A fitted model's guesses for real and hypothetical materials:

| Formula | Symmetry | Case | Functional | Remark | Result |
|---|---|---|---|---|---|
| CaNi$_{2}$Sb$_{2}$O$_{8}$ | #13 | - | ML-HSE06 hybrid DFT | - | electronic permittivity 3.7 |
| largely disordered OsPb in contact with a-SiO$_{2}$ | - | - | ML-r2SCAN meta-GGA | a learned potential made the glass | unrelaxed work of separation 0.2 J/m² |
| Sr2YSbO6 | P21/c | (10-1) surface, from the bulk band edges | ML-r2SCAN meta-GGA | - | ionization potential 6.3 eV |
| Sr11GeV24O72 | Pm | - | ML-r2SCAN meta-GGA | - | hole mass 14 m_e |